Learned estimates of DFT results for known or invented materials

| Compound | Space group | Case | Method | Remark | Result |
|---|---|---|---|---|---|
| ScMgAu5 | P4/mmm | - | ML-DFT (r2SCAN) | - | shear elastic modulus 31.4 GPa |
| Ag3MgBa4 | Pmm2 | (100) face | ML-DFT (r2SCAN) | - | electron work function 2.45 eV |
| ordered KAs0.5P0.5 | P212121 | missing P atom (V_{P}) | ML-DD-RSH-CAM | further charges may be stable | (+1/0) charge transition level above the VBM 1.07 eV |
| In0.8125Ga0.1875As0.6875P0.3125/InP interface, (001) orientation, at the in-plane lattice constant of GaAs | - | - | ML-HSE06 with spin–orbit coupling | this method failed a lab check | barrier height for electrons going from In0.8125Ga0.1875As0.6875P0.3125 to InP 0.26 eV |
| 1L phosphorene supported on TaS2 | - | - | ML-r²SCAN+rVV10 with HSE06 band edges | this method failed a lab check | ΦBn 1.36 eV |
| AuSnMgSr2F11 | Cmme | - | ML-r²SCAN and HSE06 | - | electronic contribution to the dielectric constant 2.29 |
| Ba5O4Te | Cmmm | - | ML-HSEsol | - | estimated energy gap 2.58 eV |
| BaTiO3(100) [P4mm]/Gd2Ti2O7(100) [Fd-3m] interface | - | - | ML-r²SCAN+rVV10 | this method failed a lab check | ideal work of separation 1.78 J m-2 |
| Cd3PoTe2 | Cmc21 | - | ML-r²SCAN+rVV10 | - | estimated energy gap 0.84 eV |
| Al0.52Ti0.28Si0.2Ox glass | - | - | an ML model of a learned potential | - | ρ 3.09 g/cm³ |
| Sr-Hf-O-N glass (cation ratio Sr:Hf = 67:33, N/(N+O) = 0.3) | - | - | ML-r²SCAN+rVV10 | a learned potential made the glass | energy of formation from the elements -2.69 eV per atom |
| 1L ZrSe2 supported on As(0001) | - | - | ML-r²SCAN+rVV10 | - | unrelaxed W_sep 0.30 J m-2 |
| CrBe2KF8 | R-3 | - | ML-r²SCAN+U | - | CBM effective mass 26.0 m_0 |
| SiC2N4 | P-4n2 | (111) face | ML-DFT (r2SCAN) | - | surface energy σ 0.96 J m-2 |
| K4Be3O5 | Imm2 | (110) surface | ML-DFT (r2SCAN) | - | surface energy σ 0.50 J m-2 |
| amorphous Bi57Ta43 oxide | - | - | ML-DFT (r2SCAN) | a learned potential made the glass | static dielectric constant ε0 26.3 |
| Mo2AlTlO8 | P-3m1 | - | ML-DFT (r2SCAN) | - | estimated energy gap 4.34 eV |
| Zr3RaBaSi3O8F12 | P21/m | - | ML-DFT (r2SCAN) | without LO-TO splitting | maximum zone-center phonon frequency (no LO-TO splitting) 1034 cm^-1 |
| Pt2Cr2N | P63/mmc | - | ML-rev-vdW-DF2 | - | enthalpy of formation -0.41 eV per atom |
| Ho4Na5Si4O16F | I-4 | - | ML-hybrid DFT (HSE06) | - | electronic contribution to the dielectric constant 2.85 |
| amorphous Ni51Co38Ta11 | - | - | ML-DFT (r2SCAN) | a learned potential made the glass; the modulus is about 15% above a fully relaxed glass's | tensile modulus 149 GPa |
| MoP2(010) [Cmc21]/Sr2PdO3(001) [Immm] interface | - | - | ML-r²SCAN+rVV10 | this method failed a lab check | ideal work of separation 0.55 J m-2 |
| Ag(111) [Fm-3m] contact to Bi4O7(010) [P-1] | - | - | ML-r²SCAN+rVV10 with HSE06 band edges | this method failed a lab check | ΦBn 0.63 eV |
| VCuRb2S4 | Fddd | - | ML-r²SCAN and r²SCAN+rVV10 | - | electronic contribution to the dielectric constant 4.56 |
| CsAcMo2O8 | P-3 | - | ML-DFT (r2SCAN) | - | CBM effective mass 3.4 m_0 |
| Bi2Ca4Te | I-42d | neutral missing Bi atom (V_{Bi}), under bismuth-rich conditions | ML-r²SCAN+rVV10 | - | formation energy E_f 3.51 eV |
| Cr3As | I-4 | one chromium and one arsenic atom with their lattice sites swapped, charge: 0 | ML-DFT (r2SCAN) | - | formation energy of a close antisite pair 2.06 eV |
| V in W at 750 K | - | - | ML-DFT (r2SCAN) | - | free energy of solute segregation to grain boundaries -0.16 eV |
| C2/c Li3TaO4(001) on P213 FeSi(110) | - | - | ML-r²SCAN+rVV10 with HSE06 band edges | - | barrier height for holes going from Li3TaO4 to FeSi -3.43 eV |
| Mg3Ra3SeSO4 | P-1 | - | ML-DFT-PBEsol | - | electronic contribution to the dielectric constant 4.52 |
| Al0.4375Ga0.5625Sb/GaAs0.9375P0.0625 interface, (001) orientation, at the in-plane lattice constant of GaAs0.375Sb0.625 | - | - | ML-HSE06 with spin–orbit coupling | this method failed a lab check | barrier height for electrons going from Al0.4375Ga0.5625Sb to GaAs0.9375P0.0625 -0.78 eV |
| W3Cr9ZnAl3Ti4 | Im-3 | - | ML-DFT (r2SCAN) | - | shear elastic modulus 82 GPa |